Machine-learning estimates, not calculations

4H-SiC, diffusion of the Mn<sub>Si</sub>-Va<sub>Si</sub> complex, charge state -1 | surrogate r2SCAN | migration barrier: 4.15 eV